Estimated by a model fitted to DFT

[estimated r²SCAN+rVV10] CuPd(110) on TiO2(001) (anatase structure) (remark: this method failed a lab check: a work of adhesion's change between two substrates): work of separation = 1.18 J/m²
[estimated r²SCAN+rVV10] TiGa3 (112) [I4/mmm] deposited on Cs2S (100) [Pnma] (remark: this method failed a lab check: work of separation): work of separation = 0.4 J/m²
[estimated r²SCAN+rVV10] P63/mmc Zr2InN(0001) on C2/m TaAs2(10-1): work of separation = 3.36 J/m²
[estimated r²SCAN+rVV10] SrPd5 (0001) [P6/mmm] deposited on LiBr (110) [Fm-3m] (remark: this method failed a lab check: work of separation): work of separation = 0.77 J/m²
[estimated r²SCAN+rVV10] Cu (100) [Fm-3m] deposited on NaMgF3 (010) [Pnma] (remark: this method failed a lab check: work of separation): work of separation = 0.49 J/m²
[estimated r²SCAN+rVV10] P42/nmc HfO2(001) on Fm-3m YN(100): work of separation = 1.52 J/m²
[estimated r²SCAN+rVV10] P42/mnm V8N(110) on P-4m2 CdZnTe2(112) [zincblende (110)] (remark: this method failed a lab check: work of separation): work of separation = 2.3 J/m²
[estimated r²SCAN+rVV10] Co2Si (101) [Pnma] deposited on ZrB2 (11-20) [P6/mmm]: work of separation = 4.99 J/m²
[estimated r²SCAN+rVV10] CuSe2 (101) [Pnnm] deposited on TiPtSn (110) [F-43m] (remark: this method failed a lab check: work of separation): work of separation = 2.1 J/m²
[estimated r²SCAN+rVV10] I41/amd YSi2(001) on P42/mnm IrO2(110): work of separation = 3.42 J/m²
[estimated r²SCAN+rVV10] Al (001)/Sr-terminated SrHfO3 (101) (remark: this method failed a lab check: a work of adhesion's change between two substrates): work of separation = 1.08 J/m²
[estimated r²SCAN+rVV10] BaWO4 (001) [I41/a] deposited on ZnSnAs2 (100) [I-42d]: work of separation = 0.75 J/m²